Subject: Hf0.25Nb0.75B2 [P6/mmm] ML-estimated out-of-plane lattice constant
Hi, the value is 3.079 ångströms.

Subject: AlCo4Mo3 [P4/mmm] ML-estimated out-of-plane lattice constant
Hi, the value is 7.18 ångströms.